A fitted model's guesses

Ac3Ta2N5S2 in I4/mmm, no. 139 was studied in ML-r2SCAN with spin–orbit coupling, where its valence-band spin splitting equals 0.00 meV.

Within ML-r2SCAN+U, cobalt aluminum fluoride (CoAl2F9) in P-3m1, no. 164 is found to have a separation between the lowest conduction band and the next one of the same spin of 0.03 eV.

Within ML-DFT (r2SCAN), CrHfTaO6 in P312 is found to have a magnetic energy difference ΔE = E_other − E_FM (lowest-energy other order) of -4 meV per magnetic atom.

C24H24CuN6O14S2 in P-1, no. 2 was studied in ML-r2SCAN+rVV10, where its V/N equals 9.55 Å3/atom.